K migration by the vacancy mechanism in KGaO2 (R-3m) (charge: 1, path: the easiest) was studied in ML-r²SCAN on a learned potential's paths, where its activation barrier for hopping equals 0.3 eV.